Surrogate-model predictions for known or invented materials (not simulated directly)

ML-r2SCAN gives tetragonal La2Pt4Al3P (P-4m2, tetragonal) a ρλ along the most favorable axis of 11.5 ×10⁻¹⁶ Ω m².

ML-r2SCAN predicts that tetragonal TiCuSnSi (P4/nmm, tetragonal) has a ρλ along the most favorable axis of 11.8 ×10⁻¹⁶ Ω m².

ML-r2SCAN predicts that orthorhombic TiZn4Si3 (Pmmm, orthorhombic) has a ρλ along the most favorable axis of 12.4 ×10⁻¹⁶ Ω m².

ML-r2SCAN gives hexagonal Hf9Mo4O (P63/mmc, hexagonal) a ρλ along the most favorable axis of 24.0 ×10⁻¹⁶ Ω m².

ML-r2SCAN gives tetragonal Sc4Pt5Zn (P4/mmm, tetragonal) a ρλ along the most favorable axis of 8.5 ×10⁻¹⁶ Ω m².

ML-r2SCAN predicts that orthorhombic La3In3B6Rh16 (Imm2, orthorhombic) has a ρλ along the most favorable axis of 14.3 ×10⁻¹⁶ Ω m².

ML-r2SCAN predicts that rhombohedral Li2Mo9S11 (R-3, rhombohedral) has a ρλ along the most favorable axis of 39.1 ×10⁻¹⁶ Ω m².

ML-r2SCAN predicts that orthorhombic CoFeP2 (Pmc21, orthorhombic) has a ρλ along the most favorable axis of 18.9 ×10⁻¹⁶ Ω m².